Estimated by a model fitted to DFT

Task: estimate the estimated r2SCAN+rVV10 result for a film of molybdenum digermanide (001) on silver subfluoride (01-11).
Answer: interfacial work of separation 2.3 J m-2

Q: What does estimated r2SCAN+rVV10 give for a film of Si3Ge (110) [diamond structure (100)] on barium molybdate (112)?
A: The interfacial work of separation is 0.9 J m-2.

Task: estimate the estimated r2SCAN+rVV10 result for Fm-3m Pt(111) on Pm-3m CsPbBr3(110) (remark: this method failed a lab check: work of separation).
Answer: interfacial work of separation 0.9 J m-2

Task: estimate the estimated r2SCAN+rVV10 result for P63/mmc ZrNi3(0001) on P42/mnm CoGa3(111).
Answer: interfacial work of separation 3.2 J m-2

Task: estimate the estimated r2SCAN+rVV10 result for a film of palladium monotelluride (10-10) on ruthenium disulfide (100) (remark: this method failed a lab check: work of separation).
Answer: interfacial work of separation 1 J m-2

Q: What does estimated r2SCAN+rVV10 give for a film of pentaniobium trisilicide (101) on Hf3Ge2 (110)?
A: The interfacial work of separation is 4.3 J m-2.

Q: What does estimated r2SCAN+rVV10 give for R-3m Ba3P2O8(0001) on I4122 CdAs2(110)?
A: The interfacial work of separation is 0.7 J m-2.

Task: estimate the estimated r2SCAN+rVV10 result for a film of niobium diselenide (0001) on manganese aluminum (001).
Answer: interfacial work of separation 1.8 J m-2

Q: What does estimated r2SCAN+rVV10 give for a film of tantalum triselenide (10-1) on Ir4Si5 (10-1)?
A: The interfacial work of separation is 1.3 J m-2.

Task: estimate the estimated r2SCAN+rVV10 result for a film of TiW (110) [bcc (110)] on YZn (110).
Answer: interfacial work of separation 3.2 J m-2

Task: estimate the estimated r2SCAN+rVV10 result for I41/amd Sn(100) on P-62m SrP(10-10) (remark: this method failed a lab check: work of separation).
Answer: interfacial work of separation 1.2 J m-2

Q: What does estimated r2SCAN+rVV10 give for a film of MnPd (110) on praseodymium oxytelluride (101) (remark: this method failed a lab check: work of separation)?
A: The interfacial work of separation is 1.1 J m-2.

Task: estimate the estimated r2SCAN+rVV10 result for a film of thallium (0001) on anti-anatase-structured dimolybdenum nitride (100) (remark: this method has passed no lab check, and failed one on pairs that react).
Answer: interfacial work of separation 1.6 J m-2

Task: estimate the estimated r2SCAN+rVV10 result for a film of trinickel phosphide (100) on gold(I) iodide (001) (remark: this method failed a lab check: work of separation).
Answer: interfacial work of separation 1 J m-2

Task: estimate the estimated r2SCAN+rVV10 result for a film of Ti3AlC (111) on thallium (0001).
Answer: interfacial work of separation 2 J m-2

Task: estimate the estimated r2SCAN+rVV10 result for a film of palladium ditelluride (0001) on Cs2P3 (111) (remark: this method failed a lab check: work of separation).
Answer: interfacial work of separation 0.4 J m-2